Calculated results with some random noise added

approximate HSE06 gives a nearest-neighbor pair of a S_O substitution and a Ba_Hf substitution in m-HfO2 a binding energy (positive if they attract) (Ba_Hf(-2) + S_O(0) → Ba_Hf–S_O(-2)) of 0.83 eV.